Calculated results with some random noise added

Compound	Case	Method	0/-1 charge-state transition energy above the VBM [eV]
θ-Al2O3	N_O substitutional defect in the first coordination shell of Hf at a site normally held by Al	approximate HSE06	6.12